Approximate values from a learned model for materials that may not exist

Sr3Ca3BiSb2Au3 [P4/nmm, no. 129], Ca vacancy defect
functional: ML-r²SCAN+rVV10 with HSE06 band edges
remark: further charges may be stable
transition level above valence band (0/-1): 0.00 eV